## tetragonal Ca2MgCu4Si3 (P-4m2, No. 115)
ML-DFT-r2SCAN results
wavelength of the dip in reflectivity: 449 nm

## tetragonal Mn4Co3Ni (P4/mmm, No. 123)
ML-DFT-r2SCAN results
wavelength of the dip in reflectivity: 629 nm

## YMg4Ag2 (Cmmm)
ML-DFT-r2SCAN results
wavelength of the dip in reflectivity: 542 nm

## monoclinic ScAlP (P2_1/c, No. 14)
ML-r²SCAN+rVV10 results
wavelength of the dip in reflectivity: 506 nm

## CaPtAuGa5 (P21/m)
ML-DFT-r2SCAN results
wavelength of the dip in reflectivity: 566 nm

## tetragonal Hf2WGa2 (P4/mbm, No. 127)
ML-DFT-r2SCAN results
wavelength of the dip in reflectivity: 590 nm

## tetragonal Zr3AgIn3Cu2 (P4_2mc, No. 105)
ML-DFT-r2SCAN results
wavelength of the dip in reflectivity: 480 nm

## Co8Ga (I4/mmm)
ML-DFT-r2SCAN results
wavelength of the dip in reflectivity: 429 nm

## cubic BaCoZn3 (Pm-3m, No. 221)
ML-DFT-r2SCAN results
wavelength of the dip in reflectivity: 516 nm

## Ca5Pd4Cu (P4/mmm)
ML-DFT-r2SCAN results
wavelength of the dip in reflectivity: 458 nm

## orthorhombic MnPdP2 (Cmcm, No. 63)
ML-DFT-r2SCAN results
wavelength of the dip in reflectivity: 475 nm

## tetragonal Ti3CoIn2 (P4/mmm, No. 123)
ML-DFT-r2SCAN results
wavelength of the dip in reflectivity: 510 nm

## tetragonal BaPt2Ga2 (P4/nmm, No. 129)
ML-DFT-r2SCAN results
wavelength of the dip in reflectivity: 434 nm

## Ca2AgAu3 (Cm)
ML-DFT-r2SCAN results
wavelength of the dip in reflectivity: 742 nm

## SmCaIn (P-62m)
ML-DFT-r2SCAN results
wavelength of the dip in reflectivity: 465 nm

## monoclinic Sr3Cu4Si4 (C2/m, No. 12)
ML-DFT-r2SCAN results
wavelength of the dip in reflectivity: 437 nm

## Y3InC2 (P63/mmc)
ML-DFT-r2SCAN results
wavelength of the dip in reflectivity: 408 nm

## cubic VCuAs8Rh4S2 (F-43m, No. 216)
ML-r²SCAN+rVV10 results
wavelength of the dip in reflectivity: 546 nm

## LaRuZn (P-62m)
ML-DFT-r2SCAN results
wavelength of the dip in reflectivity: 513 nm

## orthorhombic V2Zn3Cr (Pmmn, No. 59)
ML-DFT-r2SCAN results
wavelength of the dip in reflectivity: 548 nm

## orthorhombic Ru4GaAl3 (Pmmm, No. 47)
ML-DFT-r2SCAN results
wavelength of the dip in reflectivity: 548 nm

## orthorhombic LaMg4Pd2 (Cmmm, No. 65)
ML-DFT-r2SCAN results
wavelength of the dip in reflectivity: 416 nm

## monoclinic W3Sn4Ge2 (C2, No. 5)
ML-DFT-r2SCAN results
wavelength of the dip in reflectivity: 510 nm

## trigonal Ti3NbGe2N2 (P3m1, No. 156)
ML-DFT-r2SCAN results
wavelength of the dip in reflectivity: 587 nm